Estimates from a network trained on simulations for possibly hypothetical materials (not simulated directly):

VNiIr in Cm
functional: ML-r²SCAN
plasma frequency: 3.27 eV